Calculated results with some random noise added

Calculations on a Fe–In defect pair (Fe$_{\mathrm{Ga}}$–In$_{\mathrm{Ga}}$) in GaN with approximate HSE06 yield a donor level (+/0) above E$_{v}$ of -0.05 eV.

With approximate HSE06, we obtain for a Ba–La defect pair (Ba$_{\mathrm{Hf}}$–La$_{\mathrm{Hf}}$) in baddeleyite-type HfO$_{2}$ (remark: the host may rearrange around Ba_Hf–La_Hf(-1)) a transition level (-/3-) above E$_{v}$ of 1.62 eV.

With approximate HSE06, we obtain for a Mg–vacancy defect pair (Mg$_{\mathrm{Ga}}$–v$_{\mathrm{Ga}}$) in GaP (remark: Mg_Ga–v_Ga(-1) can rearrange into a lower defect; Mg_Ga–v_Ga can rearrange into a lower defect) a double acceptor level (-/2-) above E$_{v}$ of 1.25 eV.

Calculations on a Nb–Sc defect pair (Nb$_{\mathrm{Zr}}$–Sc$_{\mathrm{Zr}}$) in monoclinic ZrO$_{2}$ with approximate HSE06 yield a double acceptor level (-/2-) above E$_{v}$ of 4.7 eV.

With approximate HSE06, we obtain for a Ti–Y defect pair (Ti$_{\mathrm{Al}}$–Y$_{\mathrm{Al}}$) in AlN a donor level (+/0) above E$_{v}$ of 3.8 eV.

Calculations on interstitial H in zinc-blende SiGe (ordered alloy structure) with approximate HSE06 yield a transition level (+/-) above E$_{v}$ of 0.81 eV.

Calculations on C on O's site next to La on Hf's site in HfZrO4 in Pc (an ordered alloy) with approximate HSE06 yield a transition level (-/3-) above E$_{v}$ of 3.76 eV.

Calculations on a Ca–Li defect pair (Ca$_{\mathrm{Ga}}$–Li$_{\mathrm{Ga}}$) in beta-Ga$_{2}$O$_{3}$ with approximate HSE06 yield a double acceptor level (-/2-) above E$_{v}$ of 2.18 eV.

Calculations on a N–H defect pair (N$_{\mathrm{B}}$–H$_{\mathrm{i}}$) in h-BN with approximate HSE06 yield a donor level (+/0) above E$_{v}$ of 2.51 eV.

Calculations on a vacancy–H defect pair (v$_{\mathrm{W}}$–H$_{\mathrm{i}}$) in 2H-WSe$_{2}$ in P6$_{3}$/mmc with approximate HSE06 yield a donor level (+/0) above E$_{v}$ of -0.48 eV.

Calculations on a C–O defect pair (C$_{\mathrm{Al}}$–O$_{\mathrm{i}}$) in alpha-Al$_{2}$O$_{3}$ in R$\bar{3}$c with approximate HSE06 yield a double donor level (2+/+) above E$_{v}$ of 1.04 eV.

With approximate HSE06, we obtain for a Sb–vacancy defect pair (Sb$_{\mathrm{Ge}}$–v$_{\mathrm{Ge}}$) in rutile GeO$_{2}$ in P4$_{2}$/mnm (remark: the host may rearrange around Sb_Ge–v_Ge(0)) a transition level (0/2-) above E$_{v}$ of 1.68 eV.

Calculations on N on O's site next to a vacancy of O in cubic Y2O3 in Ia-3 with approximate HSE06 yield a donor level (+/0) above E$_{v}$ of 3.73 eV.

Calculations on a P–vacancy defect pair (P$_{\mathrm{In}}$–v$_{\mathrm{In}}$) in InP with approximate HSE06 (remark: P_In–v_In can rearrange into a lower defect) yield an acceptor level (0/-) above E$_{v}$ of 0.75 eV.

Calculations on the S–vacancy pair (S$_{\mathrm{Si}}$–v$_{\mathrm{Si}}$) in Si with approximate HSE06 yield a donor level (+/0) above E$_{v}$ of 0.65 eV.

Calculations on a Te–vacancy defect pair (Te$_{\mathrm{As}}$–v$_{\mathrm{Ga}}$) in CuAu-type GaInAs$_{2}$ (ordered alloy structure) with approximate HSE06 yield a double acceptor level (-/2-) above E$_{v}$ of 0.29 eV.

With approximate HSE06, we obtain for In on Zn's site next to Sn on Zn's site in wurtzite ZnO in P63mc a double donor level (2+/+) above E$_{v}$ of 1.99 eV.

With approximate HSE06, we obtain for a F–Ti defect pair (F$_{\mathrm{O}}$–Ti$_{\mathrm{Hf}}$) in HfSiO$_{4}$ in I4$_{1}$/amd a transition level (-/3-) above E$_{v}$ of 6.96 eV.

With approximate HSE06, we obtain for C on As's site next to Cu on Ga's site in zinc-blende GaAs in F-43m a double acceptor level (-/2-) above E$_{v}$ of 0.27 eV.

Calculations on a B–Cl defect pair (B$_{\mathrm{C}}$–Cl$_{\mathrm{C}}$) in 4H-SiC with approximate HSE06 yield a donor level (+/0) above E$_{v}$ of 2.68 eV.

With approximate HSE06, we obtain for a F–Si defect pair (F$_{\mathrm{O}}$–Si$_{\mathrm{Sc}}$) in cubic Sc$_{2}$O$_{3}$ in Ia$\bar{3}$ a transition level (0/2-) above E$_{v}$ of 4.9 eV.

With approximate HSE06, we obtain for a Cl–Re defect pair (Cl$_{\mathrm{S}}$–Re$_{\mathrm{W}}$) in tungstenite (WS$_{2}$) in P6$_{3}$/mmc a donor level (+/0) above E$_{v}$ of 0.59 eV.

With approximate HSE06, we obtain for a C–Hf defect pair (C$_{\mathrm{N}}$–Hf$_{\mathrm{Si}}$) in β-Si$_{3}$N$_{4}$ (remark: some electrons of C_N–Hf_Si(-2) may be the host's own) a double acceptor level (-/2-) above E$_{v}$ of 5.47 eV.

With approximate HSE06, we obtain for a Hf–Hf defect pair (Hf$_{\mathrm{La}}$–Hf$_{\mathrm{La}}$) in A-type La$_{2}$O$_{3}$ a transition level (2+/0) above E$_{v}$ of 4.2 eV.